Estimated by a model fitted to DFT

zinc-blende AlAs, Nb on Al's site next to S on As's site
functional: ML-predicted HSE06
remark: shallow levels aren't counted
0/-1 thermodynamic level (from VBM): 2.08 eV

polar orthorhombic HfO2, C on the O sublattice paired with one Li atom in place of a host Hf atom at nearest-neighbour distance
functional: surrogate HSE06
remark: shallow levels aren't counted
ε(+5/+3) − E_V: 1.3 eV

2H-WS2 (P63/mmc), nearest-neighbor pair of gallium replacing a sulfur atom and calcium substituting for tungsten
functional: ML-predicted HSE06
complex binding energy with E_F at the conduction band's bottom: -0.89 eV

sinoite (Si2N2O), titanium at a silicon site beside carbon at a silicon site
functional: estimated HSE06
remark: shallow levels aren't counted
location of ε(0/-1) above the valence band edge: 4.17 eV

hexagonal GaN, As_N-Na_Ga complex
functional: estimated HSE06
remark: shallow levels aren't counted
transition level above valence band (-1/-2): 2.03 eV

cubic BN, 0 state of interstitial Pd
functional: ML-estimated HSE06
migration enthalpy: 1.21 eV

zinc-blende GaAs, Si_Ga substitutional defect immediately neighbouring substitutional Mn on the Ga site
functional: ML-predicted HSE06
neutral-state association energy: 1.34 eV

diamond cubic Si (Fd-3m), interstitial Ni next to interstitial Si
functional: ML-predicted HSE06
binding energy of the pair in charge state 0: 0.79 eV

zincite (ZnO), C-on-O substitution as a nearest neighbour of substitutional Zr on the Zn site
functional: ML-predicted HSE06
binding energy for C_O(-1) + Zr_Zn(+2) → C_O–Zr_Zn(+1): 1.44 eV

CuAu-I ordered InGaAs2, vanadium interstitial complexed with a gallium-on-arsenic antisite defect, an ordered alloy
functional: ML-estimated HSE06
binding energy (positive means attraction) for n-type limit, EF = Ec: 1.59 eV

4H-SiC, nearest-neighbor pair of nitrogen replacing a silicon atom and substitutional beryllium on the silicon sublattice
functional: ML-predicted HSE06
pair binding energy (Be_Si(0) + N_Si(+1) → Be_Si–N_Si(+1)): 0.65 eV

quartz-type GeO2, Al substituting for Ge immediately neighbouring Ta on the Ge sublattice
functional: ML-predicted HSE06
binding energy of the complex formed via Al_Ge(0) + Ta_Ge(+1) → Al_Ge–Ta_Ge(+1): 0.26 eV

tetragonal SrTiO3 (I4/mcm), complex of gallium substituting for titanium and nitrogen on the oxygen site
functional: estimated HSE06
association energy for Ga_Ti(-1) + N_O(+2) → Ga_Ti–N_O(+1): 0.39 eV

α-quartz SiO2, nearest-neighbor pair of substitutional Sr on the Si sublattice and As at a Si site
functional: ML-estimated HSE06
remark: shallow levels aren't counted
ε(-1/-3) above the valence band maximum: 6.17 eV

TiO2 (I41/amd), P atom at an interstitial site, q = +1, anatase
functional: estimated r2SCAN
migration enthalpy: 1.37 eV

MgO, Co_int carrying total charge +2, rock-salt
functional: ML-estimated r2SCAN
migration barrier: 0.56 eV

zinc-blende ZnSe, Mg on Zn's site next to Mn on Zn's site
functional: ML-predicted HSE06
Fermi-level-dependent binding energy at the valence band's top: 0.13 eV

C (Fd-3m), antimony on the carbon site beside nitrogen replacing a carbon atom
functional: ML-HSE06
binding energy (positive if they attract) (between neutral defects): 3.53 eV

ceria (CeO2) (Fm-3m), substitutional Ga on the O sublattice beside an Ag_Ce substitution
functional: ML-predicted HSE06
remark: shallow levels aren't counted
thermodynamic charge transition level (+2/0) from the valence band: 2.02 eV

HfZrO4 (Pc), lithium in place of one zirconium atom paired with a Sr_Hf substitution, an ordered alloy
functional: ML-predicted HSE06
binding energy in the neutral charge state: 1.65 eV

Y2O3 (Ia-3), Ge atom at an interstitial site in charge state +2, bixbyite
functional: ML-r2SCAN
migration enthalpy: 1.5 eV

β-Si3N4, one Zr atom in place of a host Si atom directly beside one In atom in place of a host Si atom
functional: surrogate HSE06
remark: shallow levels aren't counted
(+1/0) level measured from the valence band maximum: 0.09 eV

ZnTe, Ti on Zn moving with a neighbouring V_Zn carrying total charge 0, zinc-blende
functional: estimated r2SCAN
migration enthalpy: 1.4 eV

InGaZnO4 (P2/m), Zr on Ga's site next to interstitial O, an ordered alloy
functional: estimated HSE06
neutral-state association energy: 0.71 eV

hexagonal La2O3 (P-3m1), 1NN complex of F on the O sublattice with one C atom in place of a host O atom
functional: ML-HSE06
binding energy (positive if they attract) (C_O(+4) + F_O(+1) → C_O–F_O(+5)): -0.46 eV

monoclinic Ga2O3, substitutional Te on the O sublattice beside a Cu_Ga substitution
functional: surrogate HSE06
remark: shallow levels aren't counted
+4/+2 ionization level above the VBM: 1.07 eV

Cu2O (Pn-3m), single Sn atom replacing Cu as a nearest neighbour of Nb substituting for Cu
functional: ML-HSE06
complex binding energy with E_F at mid-gap: 0.11 eV

BAs, Ag_i with charge 0, zinc-blende
functional: ML-estimated r2SCAN
long-range migration barrier: 1.04 eV

diamond-cubic Ge (Fd-3m), N on Ge's site next to interstitial F
functional: ML-predicted HSE06
binding energy (positive if they attract) (N_Ge(-1) + F_i(-1) → N_Ge–F_i(-2)): 0.31 eV

2H-WSe2, P on the Se sublattice next to the C-on-Se substitution
functional: surrogate HSE06
neutral complex dissociation energy: 0.57 eV

rutile SnO2, interstitially diffusing Ta with charge +2
functional: surrogate r2SCAN
migration barrier: 1.73 eV

m-ZrO2, C_O-In_Zr complex
functional: ML-predicted HSE06
binding energy (positive if they attract) (between neutral defects): 3.12 eV